Estimated by a model fitted to DFT

Task: estimate the ML-r²SCAN+rVV10 result for the hexagonal Os(0001)/rhombohedral RbTmS$_{2}$(10-11) interface (remark: this method failed a lab check: work of separation).
Answer: ideal work of separation (W$_{sep}$) 1.24 J/m^2

Task: estimate the ML-r²SCAN+rVV10 result for the orthorhombic Nb$_{2}$C(011)/tetragonal TbVO$_{4}$(110) interface (remark: this method failed a lab check: work of separation).
Answer: ideal work of separation (W$_{sep}$) 2.01 J/m^2

Task: estimate the ML-r²SCAN+rVV10 result for the tetragonal NbP(001)/orthorhombic CdP$_{2}$(100) interface (remark: this method failed a lab check: work of separation).
Answer: ideal work of separation (W$_{sep}$) 2.45 J/m^2

Task: estimate the ML-r²SCAN+rVV10 result for the tetragonal CuAl$_{2}$(211)/hexagonal Li$_{3}$N(11-20) interface (remark: this method failed a lab check: work of separation).
Answer: ideal work of separation (W$_{sep}$) 2.15 J/m^2

Q: What does ML-r²SCAN+rVV10 give for the cubic YIr$_{2}$(111)/rhombohedral Bi(01-12) interface?
A: The ideal work of separation (W$_{sep}$) is 2.44 J/m^2.

Q: What does ML-r²SCAN+rVV10 give for P6/mmm LaCu2(0001) on P4/nmm ZrSiSe(001)?
A: The ideal work of separation (W$_{sep}$) is 1.66 J/m^2.

Q: What does ML-r²SCAN+rVV10 give for the trigonal Ba$_{5}$Nb$_{4}$O$_{15}$(0001)/cubic Li$_{2}$O(111) interface?
A: The ideal work of separation (W$_{sep}$) is 0.71 J/m^2.

Q: What does ML-r²SCAN+rVV10 give for the rhombohedral Ti$_{5}$Al$_{2}$C$_{3}$(0001)/rhombohedral CuRhO$_{2}$(11-20) interface (remark: this method failed a lab check: work of separation)?
A: The ideal work of separation (W$_{sep}$) is 5.02 J/m^2.

Task: estimate the ML-r²SCAN+rVV10 result for the tetragonal FePt(001)/hexagonal Ta$_{4}$AlC$_{3}$(0001) interface.
Answer: ideal work of separation (W$_{sep}$) 5.8 J/m^2

Task: estimate the ML-r²SCAN+rVV10 result for Ce(111) bonded to PtSi(210) (remark: this method has passed no lab check, and failed one on pairs that react).
Answer: separation work 3.11 J/m^2

Q: What does ML-r²SCAN+rVV10 give for the tetragonal MoSi$_{2}$(101)/cubic Nb$_{3}$Sn(110) interface?
A: The ideal work of separation (W$_{sep}$) is 5.02 J/m^2.

Task: estimate the ML-r²SCAN+rVV10 result for Fd-3m YIr2(111) on Ccce AuSn4(010).
Answer: ideal work of separation (W$_{sep}$) 3.13 J/m^2

Task: estimate the ML-r²SCAN+rVV10 result for the tetragonal Ni$_{3}$P(110)/cubic ErSb(100) interface.
Answer: ideal work of separation (W$_{sep}$) 1.87 J/m^2

Q: What does ML-r²SCAN+rVV10 give for the cubic Ac(111)/rhombohedral As(0001) interface?
A: The ideal work of separation (W$_{sep}$) is 1.62 J/m^2.

Q: What does ML-r²SCAN+rVV10 give for P4/mmm CoPt(001) on P4/mmm Sr2Nb5O9(001)?
A: The ideal work of separation (W$_{sep}$) is 1.9 J/m^2.

Task: estimate the ML-r²SCAN+rVV10 result for the trigonal CaMg$_{2}$As$_{2}$(0001)/monoclinic As$_{2}$S$_{3}$(010) interface.
Answer: ideal work of separation (W$_{sep}$) 0.46 J/m^2

Q: What does ML-r²SCAN+rVV10 give for P4/nmm InBi(001) on Fd-3m ZrW2(100)?
A: The ideal work of separation (W$_{sep}$) is 2.79 J/m^2.

Q: What does ML-r²SCAN+rVV10 give for the orthorhombic Pd$_{3}$S(001)/cubic LaRh$_{2}$(110) interface?
A: The ideal work of separation (W$_{sep}$) is 3.72 J/m^2.

Task: estimate the ML-r²SCAN+rVV10 result for I4/mcm Nb5Si3(100) on Fm-3m ScS(100).
Answer: ideal work of separation (W$_{sep}$) 2 J/m^2

Q: What does ML-r²SCAN+rVV10 give for Pmmn TaNi3(010) on R-3m KYS2(10-14) (remark: this method failed a lab check: work of separation)?
A: The ideal work of separation (W$_{sep}$) is 1.89 J/m^2.

Task: estimate the ML-r²SCAN+rVV10 result for P4/nmm CuMnAs(100) on Fm-3m Ca(100).
Answer: ideal work of separation (W$_{sep}$) 1.84 J/m^2

Task: estimate the ML-r²SCAN+rVV10 result for the rhombohedral PtCoO$_{2}$(01-12)/hexagonal Ta$_{2}$GaC(0001) interface.
Answer: ideal work of separation (W$_{sep}$) 4.37 J/m^2

Q: What does ML-r²SCAN+rVV10 give for the orthorhombic Cu$_{3}$Ge(100)/rhombohedral Sr$_{2}$NI(10-14) interface (remark: this method failed a lab check: work of separation)?
A: The ideal work of separation (W$_{sep}$) is 1.03 J/m^2.

Q: What does ML-r²SCAN+rVV10 give for the tetragonal WSi$_{2}$(001)/cubic Al(110) interface?
A: The ideal work of separation (W$_{sep}$) is 2.58 J/m^2.

Q: What does ML-r²SCAN+rVV10 give for the hexagonal ZrTe(10-10)/hexagonal LaZn$_{5}$(0001) interface?
A: The ideal work of separation (W$_{sep}$) is 1 J/m^2.

Task: estimate the ML-r²SCAN+rVV10 result for Re(0001) bonded to BaF$_{2}$(110) (remark: this method failed a lab check: a work of adhesion's change between two substrates).
Answer: separation work 0.45 J/m^2

Task: estimate the ML-r²SCAN+rVV10 result for the tetragonal Zr$_{3}$Si(100)/cubic Ag$_{2}$O(100) interface (remark: this method failed a lab check: work of separation).
Answer: ideal work of separation (W$_{sep}$) 4.96 J/m^2

Q: What does ML-r²SCAN+rVV10 give for the orthorhombic Ag$_{3}$PS$_{4}$(010)/orthorhombic Ag$_{3}$AsS$_{4}$(010) interface?
A: The ideal work of separation (W$_{sep}$) is 0.62 J/m^2.

Task: estimate the ML-r²SCAN+rVV10 result for the orthorhombic BeO$_{2}$H$_{2}$(001)/tetragonal CuPN$_{2}$(101) interface.
Answer: ideal work of separation (W$_{sep}$) 1.06 J/m^2

Task: estimate the ML-r²SCAN+rVV10 result for P63/mmc PtSn(10-10) on Fm-3m Al(111).
Answer: ideal work of separation (W$_{sep}$) 1.95 J/m^2

Task: estimate the ML-r²SCAN+rVV10 result for the hexagonal Ru(0001)/cubic AlAs(111)A interface (remark: this method failed a lab check: work of separation).
Answer: ideal work of separation (W$_{sep}$) 2.47 J/m^2

Task: estimate the ML-r²SCAN+rVV10 result for the hexagonal LiPd(0001)/cubic BaMoO$_{3}$(100) interface.
Answer: ideal work of separation (W$_{sep}$) 1.87 J/m^2